Machine-learning estimates, not calculations

Calculations on a barium–boron defect pair (Ba_{Si}–B_{Si}) in 4H-SiC with ML-HSE yield a binding energy (positive if they attract) (B_Si(-1) + Ba_Si(-2) → B_Si–Ba_Si(-3)) of -0.17 eV.

Calculations on Al on Hf's site next to Cu on Hf's site in monoclinic HfO2 (P21/c) with ML-HSE (remark: shallow levels aren't counted) yield a transition level above valence band (-1/-2) of 1.41 eV.

Calculations on an oxygen–gallium defect pair (O_{i}–Ga_{i}) in GaN with surrogate HSE yield a binding energy (positive if they attract) (Ga_i(+3) + O_i(0) → Ga_i–O_i(+3)) of 1.11 eV.

With ML-HSE, we obtain for a carbon–tin defect pair (C_{i}–Sn_{Al}) in theta-Al2O3 (C2/m) (remark: shallow levels aren't counted) a transition level above valence band (-1/-3) of 6.15 eV.